Estimates for ideal, clean interfaces

According to ML-r²SCAN+rVV10, Fd-3m LaPt2(111) on Fm-3m Ca(110) has a work of separation (WoS) of 2.22 J/m².

At the ML-r²SCAN+rVV10 level, YSi(010) with a Pt(001) overlayer (remark: this method has passed no lab check, and failed one on pairs that react) shows an interfacial cleavage energy of 4.44 J/m².